Approximate values: calculated results with some random noise added.

The approximate DFT-r2SCAN result for the top of the highest hop in which the guest moves of migration of the Co_Ru–V_Ru pair in ruthenium is 1.18 eV.
The approximate DFT-r2SCAN prediction for the top of the highest hop in which the guest moves of vacancy-mediated vanadium diffusion on the Nb sublattice in niobium is about 1.31 eV.
For migration of the N_O–V_O pair in α-quartz silica (1+ charge state) (remark: r2SCAN's barrier changed by -0.33 eV from the smaller supercell to the larger, so it may not be converged in the cell's size; In r2SCAN a form with the empty site further from the guest, or the host further rearranged, lies up to 1.1 eV below the lowest compact form; The r2SCAN search in 72 sites also met a path whose top is at only about 3.4 eV), we find the approximate DFT-HSE06 top of the highest hop in which the guest moves to be about 4.18 eV.
For the top of the highest hop in which the guest moves for migration of the Ga_Rh–V_Rh pair in rhodium, the approximate DFT-r2SCAN value is about 0.60 eV.
